Crystal & Theory & Remark & Work of separation [J/m²] \\
\hline
orthorhombic ThSe$_{2}$(101)/cubic Laves phase ScNi$_{2}$(111) junction & ML-r2SCAN+rVV10 & this method failed a lab check & 2.17 \\